These calculated values have been blurred a little, so none is exact

Calculations on a complex of Nb incorporated on the Hf sublattice and the F interstitial in m-hafnium oxide with approximate HSE06 (remark: Nb_Hf–F_i can rearrange into a lower defect; F_i can rearrange into a lower defect) yield a pair binding energy (Nb_Hf⁺¹ + F_i⁻¹ → (Nb_Hf–F_i)⁰, energy released on pairing) of 0.42 eV.
With approximate HSE06, we obtain for F on O's site next to Sr on Hf's site in HfZrO4 (Pc) (an ordered alloy) (remark: the host may rearrange around F_O–Sr_Hf(+2); the host may rearrange around Sr_Hf(+1)) a pair binding energy (F_O⁺¹ + Sr_Hf⁺¹ → (F_O–Sr_Hf)⁺², energy released on pairing) of 0.34 eV.
Calculations on Ga on Si's site next to interstitial H in 4H-SiC (P63mc) with approximate HSE06 yield a pair binding energy (Fermi energy at the conduction band edge, energy released on pairing) of -0.34 eV.
Calculations on S on N's site next to Ti on Al's site in wurtzite AlN (P63mc) with approximate HSE06 yield a pair binding energy (S_N⁺¹ + Ti_Al⁻¹ → (S_N–Ti_Al)⁰, energy released on pairing) of 1.41 eV.
Calculations on Al on Zn's site next to Sn on In's site in InGaZnO4 (P2/m) (an ordered alloy) with approximate HSE06 yield a pair binding energy (Fermi energy at mid-gap, energy released on pairing) of -0.46 eV.
With approximate HSE06, we obtain for the Ge–vacancy pair in c-silicon a pair binding energy (neutral defects, energy released on pairing) of -0.12 eV.
Calculations on a complex of Hf incorporated on the Ge sublattice and the H interstitial in alpha-quartz germanium dioxide with approximate HSE06 yield a pair binding energy (Fermi level at the host's own trapped hole's level, energy released on pairing) of 0.05 eV.
With approximate HSE06, we obtain for a complex of N incorporated on the O sublattice and Sc incorporated on the Zr sublattice in baddeleyite (zirconia) (remark: the host may rearrange around N_O–Sc_Zr(+3)) a pair binding energy (N_O⁺⁴ + Sc_Zr⁻¹ → (N_O–Sc_Zr)⁺³, energy released on pairing) of 1.18 eV.